Machine-learning estimates, not calculations

2H-MoS$_{2}$ (P6$_{3}$/mmc), Fe-Ga pair (Fe$_{\mathrm{i}}$–Ga$_{\mathrm{Mo}}$) by ML-predicted hybrid DFT (HSE06) -> binding energy E$_{b}$ (positive if bound) for n-type limit, E$_{F}$ = E$_{c}$ 1.55 eV
monoclinic ZrO$_{2}$, La-In pair (La$_{\mathrm{Zr}}$–In$_{\mathrm{Zr}}$) by ML-estimated hybrid DFT (HSE06) -> binding energy E$_{b}$ (positive if bound) for E$_{F}$ = E$_{v}$ + E$_{g}$/2 -0.03 eV
ordered Hf$_{0.5}$Zr$_{0.5}$O$_{2}$ (Pc), W-Sr pair (W$_{\mathrm{Zr}}$–Sr$_{\mathrm{Hf}}$), ordered mixed crystal by ML-predicted hybrid DFT (HSE06) -> binding energy E$_{b}$ (positive if bound) for Sr$_{\mathrm{Hf}}^{2-}$ + W$_{\mathrm{Zr}}^{2-}$ -> (Sr$_{\mathrm{Hf}}$–W$_{\mathrm{Zr}}$)$^{4-}$ -0.25 eV
hexagonal GaN, Lu-C pair (Lu$_{\mathrm{Ga}}$–C$_{\mathrm{N}}$) by ML-predicted hybrid DFT (HSE06) -> binding energy E$_{b}$ (positive if bound) for C$_{\mathrm{N}}^{3+}$ + Lu$_{\mathrm{Ga}}^{0}$ + 2 h⁺ -> (C$_{\mathrm{N}}$–Lu$_{\mathrm{Ga}}$)$^{5+}$ 0.74 eV
Ge-I, Zn-Sn pair (Zn$_{\mathrm{Ge}}$–Sn$_{\mathrm{Ge}}$) by surrogate hybrid DFT (HSE06) -> binding energy E$_{b}$ (positive if bound) for Sn$_{\mathrm{Ge}}^{0}$ + Zn$_{\mathrm{Ge}}^{2-}$ + h⁺ -> (Sn$_{\mathrm{Ge}}$–Zn$_{\mathrm{Ge}}$)$^{-}$ 0.1 eV
monoclinic HfO2 (P21/c), Mg on Hf's site next to interstitial O by ML-hybrid DFT (HSE06) -> binding energy E$_{b}$ (positive if bound) for Mg$_{\mathrm{Hf}}^{2-}$ + O$_{\mathrm{i}}^{2-}$ -> (Mg$_{\mathrm{Hf}}$–O$_{\mathrm{i}}$)$^{4-}$ -0.52 eV
B1 MgO, Ti-Be pair (Ti$_{\mathrm{Mg}}$–Be$_{\mathrm{Mg}}$) by surrogate hybrid DFT (HSE06) -> binding energy E$_{b}$ (positive if bound) for Be$_{\mathrm{Mg}}^{-}$ + Ti$_{\mathrm{Mg}}^{0}$ -> (Be$_{\mathrm{Mg}}$–Ti$_{\mathrm{Mg}}$)$^{-}$ 0.48 eV
alpha-Al$_{2}$O$_{3}$ (R$\bar{3}$c), Y-P pair (Y$_{\mathrm{Al}}$–P$_{\mathrm{Al}}$) by ML-predicted hybrid DFT (HSE06) -> binding energy E$_{b}$ (positive if bound) for P$_{\mathrm{Al}}^{2-}$ + Y$_{\mathrm{Al}}^{0}$ -> (P$_{\mathrm{Al}}$–Y$_{\mathrm{Al}}$)$^{2-}$ 0.64 eV
alpha-quartz SiO$_{2}$ (P3$_{2}$21), Na-Li pair (Na$_{\mathrm{i}}$–Li$_{\mathrm{i}}$) by ML-hybrid DFT (HSE06) -> binding energy E$_{b}$ (positive if bound) for Li$_{\mathrm{i}}^{-}$ + Na$_{\mathrm{i}}^{+}$ -> (Li$_{\mathrm{i}}$–Na$_{\mathrm{i}}$)$^{0}$ 2.18 eV
rhombohedral perovskite LaAlO$_{3}$, Ni-Na pair (Ni$_{\mathrm{i}}$–Na$_{\mathrm{i}}$) by estimated hybrid DFT (HSE06) -> binding energy E$_{b}$ (positive if bound) for neutral defects 0.21 eV
alpha-SnO (P4/nmm), vacancy-As pair (Vac$_{\mathrm{O}}$–As$_{\mathrm{O}}$) by surrogate hybrid DFT (HSE06) -> binding energy E$_{b}$ (positive if bound) for As$_{\mathrm{O}}^{-}$ + Vac$_{\mathrm{O}}^{0}$ -> (As$_{\mathrm{O}}$–Vac$_{\mathrm{O}}$)$^{-}$ 0.49 eV
A-La$_{2}$O$_{3}$, Y-Te pair (Y$_{\mathrm{La}}$–Te$_{\mathrm{O}}$) by ML-predicted hybrid DFT (HSE06) -> binding energy E$_{b}$ (positive if bound) for Te$_{\mathrm{O}}^{4+}$ + Y$_{\mathrm{La}}^{0}$ -> (Te$_{\mathrm{O}}$–Y$_{\mathrm{La}}$)$^{4+}$ 0.74 eV
2H-WS$_{2}$ (P6$_{3}$/mmc), vacancy-Si pair (Vac$_{\mathrm{S}}$–Si$_{\mathrm{W}}$) by surrogate hybrid DFT (HSE06) -> binding energy E$_{b}$ (positive if bound) for Si$_{\mathrm{W}}^{-}$ + Vac$_{\mathrm{S}}^{0}$ -> (Si$_{\mathrm{W}}$–Vac$_{\mathrm{S}}$)$^{-}$ 0.53 eV
diamond cubic Si (Fd-3m), Mg on Si's site next to interstitial Cu by surrogate hybrid DFT (HSE06) -> binding energy E$_{b}$ (positive if bound) for Mg$_{\mathrm{Si}}^{2-}$ + Cu$_{\mathrm{i}}^{+}$ -> (Mg$_{\mathrm{Si}}$–Cu$_{\mathrm{i}}$)$^{-}$ 1.28 eV
monoclinic Ga$_{2}$O$_{3}$, Ca-C pair (Ca$_{\mathrm{Ga}}$–C$_{\mathrm{Ga}}$) by ML-predicted hybrid DFT (HSE06) -> binding energy E$_{b}$ (positive if bound) for C$_{\mathrm{Ga}}^{+}$ + Ca$_{\mathrm{Ga}}^{+}$ -> (C$_{\mathrm{Ga}}$–Ca$_{\mathrm{Ga}}$)$^{2+}$ 1.15 eV
cubic diamond (C), In–vacancy pair (Vac$_{\mathrm{C}}$–In$_{\mathrm{C}}$) by ML-estimated hybrid DFT (HSE06) -> binding energy E$_{b}$ (positive if bound) for In$_{\mathrm{C}}^{0}$ + Vac$_{\mathrm{C}}^{0}$ -> (In$_{\mathrm{C}}$–Vac$_{\mathrm{C}}$)$^{0}$ 9.72 eV